# Machine-learning estimates for known or invented materials (not first-principles results)

RbCd4P3 in R-3m, no. 166
functional: ML-r²SCAN+rVV10
highest zone-center longitudinal optical phonon frequency: 295 1/cm